Output of a DFT surrogate for possibly hypothetical materials (not calculations).

BiGaZr3 (space group P-4, no. 81) by ML-r2SCAN -> ωp 2.21 eV
film of PbBr2 (001) on BeO (10-10) by ML-r²SCAN+rVV10 with HSE06 band edges -> valence band step from BeO to PbBr2 1.49 eV
CaZnSi3O8 (space group P-1) by ML-r2SCAN -> predicted band gap 4.90 eV
CoSO3·5H2O (space group P1, no. 1) by ML-r2SCAN -> direction-averaged coefficient of linear thermal expansion (CLTE) at 300 K 17.9 ×10⁻⁶ K⁻¹
VNi2Ga on F-terminated diamond(110) by ML-r²SCAN with HSE06 band edges (remark: this method failed a lab check) -> electron barrier height 0.81 eV
amorphous La0.7Nb0.3O1.8 on monolayer MoS2 by ML-r²SCAN with hybrid band edges (remark: a learned potential made the glass; this method failed a lab check) -> conduction band discontinuity (La0.7Nb0.3O1.8 minus MoS2) 3.14 eV
amorphous Ta66In14W12Zr8 oxide by ML-r²SCAN+rVV10 (remark: a learned potential made the glass) -> formation energy relative to the pure elements -2.84 eV atom⁻¹
BaNiO2 (space group Cmcm), N on O's site by ML-HSE06 (remark: further charges may be stable) -> acceptor ionization energy (0/-) 1.38 eV
amorphous SiO2/HfO2 with an oxide layer of 75% Na and 25% Lu by ML-r2SCAN (remark: a learned potential made the glass; this method failed a lab check; the HfO2 is largely crystalline) -> threshold-voltage change (ΔVTH) -1.337 V
BVO4 (space group P21/m, no. 11) by ML-HSE06 -> predicted band gap 3.54 eV
amorphous B44Si20Hf20La16 oxide by ML-r2SCAN (remark: a learned potential made the glass) -> static dielectric constant ε0 9.4
MgS (space group F-43m), neutral S vacancy, S-rich by ML-r2SCAN -> E_f 4.87 eV
a-Sm0.9Hf0.1O1.55/Si by ML-r²SCAN with hybrid band edges (remark: a learned potential made the glass; this method failed a lab check; 4f levels left out) -> conduction band discontinuity (Sm0.9Hf0.1O1.55 minus Si) 1.55 eV
non-crystalline Cu73Ti27 by ML-r2SCAN (remark: a learned potential made the glass) -> formation energy relative to the pure elements 0.00 eV atom⁻¹
monolayer ZrNCl on Pb(100) by ML-r²SCAN+rVV10 -> rigid work of separation 0.28 J/m^2
ZnCa2O3 (space group P-3m1, no. 164) by ML-r²SCAN+U and HSE06 -> high-frequency dielectric constant 3.70
Mo5Si3 on AlN(0001) by ML-r2SCAN -> interfacial energy 2.73 J/m^2
Zr0.69Pb0.31O1.69 glass by ML-r²SCAN+rVV10 (remark: a learned potential made the glass) -> volumetric mass density 6.35 g/cm^3
CaAu2Sb2 (space group P21/m), (100) surface by ML-RPBE -> DFT (RPBE) adsorption energy for O* 0.18 eV
film of MoB (001) on MoSe2 (0001) by ML-r²SCAN+rVV10 (remark: this method failed a lab check) -> work of separation 0.84 J/m^2
Li(110) on La2SiO5(100) (X1 oxyorthosilicate structure) by ML-r²SCAN+rVV10 (remark: this method failed a lab check) -> work of separation 1.06 J/m^2
Ag2Li2SbS6 (space group P1, no. 1) by ML-r2SCAN -> predicted band gap 0.00 eV
film of TiAl (001) on NbAu2 (10-11) by ML-r²SCAN+rVV10 (remark: this method failed a lab check) -> work of separation 4.60 J/m^2
BiNb2Ti6O15 (space group P-1, no. 2) by ML-r²SCAN+U -> shear modulus G 68 GPa
amorphous SrO on Ge by ML-r²SCAN with hybrid band edges (remark: a learned potential made the glass; this method failed a lab check) -> conduction band discontinuity (SrO minus Ge) 1.66 eV
1L-PtS2 supported on TiTe2 by ML-r²SCAN+rVV10 -> rigid work of separation 0.27 J/m^2
CuCSO3F3 (11-20) (space group R-3, no. 148), from the bulk band edges by ML-r²SCAN+rVV10 -> valence band maximum below the vacuum level 6.11 eV
Pr4K5Si4O16F (space group I-4, no. 82), vacancy on the fluorine sublattice by ML-HSE06 (remark: further charges may be stable; 4f levels left out) -> (+/0) charge transition level above the VBM 4.73 eV
Mg2SrK3Cl9 (space group P4/mmm, no. 123) by ML-HSE06 -> predicted band gap 6.06 eV
C16H17BrN2O3 (space group P-1) by ML-r²SCAN+rVV10 -> heat of formation -0.18 eV atom⁻¹
RhGaO3 (10-1) (space group P2/c, no. 13) by ML-r2SCAN -> valence band maximum below the vacuum level 5.22 eV
Zr4Sb3 (310) (space group I-43d, no. 220) by ML-r2SCAN -> workfunction 3.71 eV